# Estimates from a network trained on simulations

Oxygen-site nitrogen in Y$_{3}$IrO$_{6}$ (space group R$\bar{3}$, #148) was studied in ML-r2SCAN, against HSE06's band edges, where its depth of the defect's deepest level from the nearer band edge equals 1.2 eV. Magnesium-site indium in magnesium selenide (space group Fm$\bar{3}$m, #225) was studied in ML-r2SCAN, against HSE06's band edges, where its depth of the defect's deepest level from the nearer band edge equals 0.9 eV. An iodine interstitial in SrRu$_{4}$O$_{12}$ (space group P2/m, #10) was studied in ML-r2SCAN, against HSE06's band edges, where its depth of the defect's deepest level from the nearer band edge equals 0.47 eV. Within ML-r2SCAN, against HSE06's band edges, interstitial Ag in SmAlO3 (space group Pnma) (remark: 4f levels left out) is found to have a depth of the defect's deepest level from the nearer band edge of 1.7 eV. Within ML-r2SCAN, against HSE06's band edges, a hydrogen interstitial in ScYO$_{3}$ (space group R3c, #161) is found to have a depth of the defect's deepest level from the nearer band edge of 2.4 eV. Within ML-r2SCAN+rVV10, against HSE06's band edges, a lithium interstitial in Ca$_{3}$Al$_{2}$P$_{4}$ (space group C2/c, #15) is found to have a depth of the defect's deepest level from the nearer band edge of 0.24 eV. Sulfur-site phosphorus in MgInGaS$_{4}$ (space group P4$_{1}$22, #91) was studied in ML-r2SCAN+rVV10, against HSE06's band edges, where its depth of the defect's deepest level from the nearer band edge equals 1.0 eV. A platinum interstitial in cadmium diphosphide (space group P4$_{3}$2$_{1}$2, #96) was studied in ML-r2SCAN, against HSE06's band edges, where its depth of the defect's deepest level from the nearer band edge equals 0.7 eV.